Note: every value here is a machine-learned estimate of the named method's result; none was calculated or measured. Some random noise has been added.

This section concerns bulk 2H-WS2 containing an extra Ru atom between lattice sites and Si substituting for S as nearest neighbours, whose pair binding energy (energy of the isolated neutral defects minus that of the neutral pair) in estimated HSE06 is 2.5 eV.
Method: estimated HSE06; property: complex binding energy (sum of the two neutral formation energies minus that of the neutral pair); structure: the nearest-neighbour pair of a single Se atom replacing O and the Se_O substitutional defect in wurtzite ZnO; value: -0.37 eV.
For the defect-pair binding energy for CeO2 with Te on the O sublattice sitting right next to Ru substituting for Ce (remark: all defects neutral), the estimated HSE06 value is 4.7 eV.
Next is Ni on the Ti sublattice and Be substituting for Ti side by side in TiO2 (P42/mnm), where estimated HSE06 puts the neutral binding energy (referenced to the two isolated neutral defects, positive if pairing is favoured) at 0.6 eV.
For the first-neighbour pair formed by interstitial N and a single Ag interstitial in crystalline InGaZnO4, with Ga and Zn ordered in rows, the estimated HSE06 pair binding energy (neutral charge states, negative if unbound) is 2.38 eV.
Going by estimated HSE06, the pair binding energy for an empty Sc lattice site in the first coordination shell of a single Sb atom replacing O in Sc2O3 (remark: all defects neutral) should be 7.59 eV.
In this work, the binding energy (energy released when two neutral defects form a neutral pair) for the defect formed when the O vacancy captures Al at an interstitial site in Hf0.5Zr0.5O2 in hafnia's polar orthorhombic form, with Hf and Zr in alternate (001) planes at the estimated HSE06 level is 0.2 eV.
The pair binding energy (energy of the isolated neutral defects minus that of the neutral pair) for zinc-blende ZnSe containing one W atom in an interstitial position and one Mg atom in place of a host Zn atom as nearest neighbours, according to estimated HSE06, is 0.5 eV.
The value we adopt for the estimated HSE06 binding energy (cost of moving the two defects far apart, all species neutral) of the Se_O substitutional defect as a nearest neighbour of interstitial Na in crystalline InGaZnO4, with Ga and Zn ordered in rows is about -0.4 eV.
Estimated neutral-state binding energy for a single H interstitial and Pd occupying one B site on neighbouring sites in bulk hexagonal BN (estimated HSE06): 3.3 eV.
[estimated HSE06] The binding energy (neutral pair relative to its separate neutral parts, positive if bound) for monolayer WS2 in which the V_W defect has captured the Zr adatom is 7.3 eV.
Estimated HSE06 predicts the complex binding energy (sum of the two neutral formation energies minus that of the neutral pair) for interstitial Fe immediately neighbouring interstitial F in CeO2 to be 2.7 eV.
If estimated HSE06 is used for a vacant Ca site and Ag substituting for Ca side by side in CaF2, the resulting defect binding energy (pair and separate parts all uncharged, positive means bound) is about 0.8 eV.
The estimated HSE06 data give the neutral-pair binding energy (positive when the pair is more stable than its separate neutral parts) for the Ni_i defect and Si substituting for O in adjacent positions in the Ga2O3 lattice as 3.6 eV.
At the estimated HSE06 level, the binding energy (energy released when two neutral defects form a neutral pair) for H on the O sublattice and an extra vanadium atom between lattice sites side by side in rutile TiO2 is about 1.14 eV.
The entry for substitutional Fe on the Zr site next to substitutional Mo on the Zr site in ZrSiO4 (I41/amd) records the estimated HSE06 pair dissociation energy (energy needed to split the neutral pair into isolated neutral defects) as 2.3 eV.
The estimated HSE06 data give the neutral binding energy (referenced to the two isolated neutral defects, positive if pairing is favoured) for Zn at an interstitial site and an extra Ag atom between lattice sites in adjacent positions in the orthorhombic Si2N2O lattice as 1.2 eV.
Estimated HSE06 pair binding strength (energy by which the neutral pair lies below its separate neutral constituents) for the N-on-O substitution directly beside the Nb-on-Cu substitution in cuprite Cu2O: 1.9 eV.
